# Output of a DFT surrogate for materials that may not exist (not first-principles results)

Crystal  Space group  Functional  Bulk modulus [GPa]
BiMn<sub>2</sub>SnO<sub>6</sub>  P1, triclinic  ML-r2SCAN+U  132
Lu<sub>3</sub>HfNb<sub>3</sub>C<sub>6</sub>  Cmmm, orthorhombic  ML-r2SCAN  195